Neural-network predictions.

formula & symmetry & system & theory & remark & result \\
\hline
orthorhombic ZnSiN2 (010)/rhombohedral CaPtF6 (01-12) interface & - & - & ML-r²SCAN+rVV10 with HSE06 band edges & - & VBM of ZnSiN2 relative to CaPtF6 1.75 eV \\
Li/AlGaN2 (0001) contact & - & - & ML-r²SCAN with HSE06 band edges & this method failed a lab check & Schottky barrier height for electrons 0.71 eV \\
amorphous Ti49Zr32Ni19 & - & - & ML-r²SCAN & a learned potential made the glass; the modulus is about 15% above a fully relaxed glass's & E-modulus 79 GPa \\
Ni3Te4 & C2/m & (100) surface & ML-BEEF-vdW, on RPBE's structures & - & ΔE_ads of H* (DFT, BEEF-vdW) 0.40 eV \\
V5GaGe2 & I4/mcm & (100) slab & ML-r²SCAN & - & electron work function 4.14 eV \\
SnCu2TeSe2 & Imm2 & (010) surface & ML-RPBE & - & RPBE adsorption energy of N 2.25 eV \\
Sc2HfGa9 & P4/mmm & (001) slab & ML-r²SCAN & - & electron work function 4.21 eV \\
monoclinic double perovskite Sr2CaMoO6 & - & point defect Ni(Mo) & ML-r²SCAN with HSE06 band edges & further charges may be stable & (0/1−) thermodynamic transition level above the valence band edge 1.31 eV \\
a-Si8As16Te76 & - & - & ML-r²SCAN+D3 & a learned potential made the glass & estimated band gap excluding tail states 0.99 eV \\
C17H17NO4Zn & C2 & N vacancy & ML-r²SCAN+rVV10 with HSE06 band edges & further charges may be stable & (0/1−) thermodynamic transition level above the valence band edge 3.61 eV \\
YAu2Cu3 & Imm2 & (010) slab & ML-r²SCAN & - & surface energy 1.27 J/m2 \\
a-(SiO2)0.519(Sc2O3)0.215(Al2O3)0.193(Y2O3)0.074 & - & - & ML-r²SCAN & a learned potential made the glass & ΔEf -3.28 eV per atom \\
amorphous Si75Ir25 oxynitride with 85% N & - & - & ML-r²SCAN+rVV10 & a learned potential made the glass & volumetric mass density 4.84 g cm⁻³ \\
Si0.71875Ge0.1875Sn0.09375/Si0.9375Sn0.0625 on Si0.5Ge0.5(001) & - & - & ML-HSE06 + spin-orbit coupling & this method failed a lab check & CBM of Si0.9375Sn0.0625 relative to Si0.71875Ge0.1875Sn0.09375 -0.19 eV \\
Tl2CdSiSe4 & I-42m & - & ML-r²SCAN & - & electronic part of the relative permittivity at the r²SCAN level 7.97 \\
a-(SnO2)0.542(HfO2)0.333(BaO)0.083(Al2O3)0.042 & - & - & ML-r²SCAN & a learned potential made the glass & low-frequency dielectric constant 15.0 \\